Values estimated by a neural network for possibly hypothetical materials

## SrCuFeO3 in P31
ML-r2SCAN+U shifted to the HSE06 gap results
direct-transition absorption onset at α = 1 × 10⁴ cm⁻¹: 2.96 eV

## Cs4InI5 in I4
ML-r2SCAN+rVV10 shifted to the HSE06 gap results
direct-transition absorption onset at α = 1 × 10⁴ cm⁻¹: 3.69 eV

## Cu2HfO5 in P21
ML-r2SCAN+U shifted to the HSE06 gap results
direct-transition absorption onset at α = 1 × 10⁴ cm⁻¹: 1.80 eV

## GeSe in R-3m
ML-r2SCAN shifted to the HSE06 gap results
direct-transition absorption onset at α = 1 × 10⁴ cm⁻¹: 0.87 eV

## Rb2CeP2As7 in P21
ML-r2SCAN+rVV10 shifted to the HSE06 gap results
direct-transition absorption onset at α = 1 × 10⁴ cm⁻¹: 2.03 eV

## Tl2(SH)I in P21/m
ML-r2SCAN+rVV10 shifted to the HSE06 gap results
direct-transition absorption onset at α = 1 × 10⁴ cm⁻¹: 2.46 eV

## NaGaSO5 in C2/c
ML-r2SCAN shifted to the HSE06 gap results
direct-transition absorption onset at α = 1 × 10⁴ cm⁻¹: 6.74 eV

## Y2Sc4S9 in P-3c1
ML-r2SCAN+rVV10 shifted to the HSE06 gap results
direct-transition absorption onset at α = 1 × 10⁴ cm⁻¹: 3.07 eV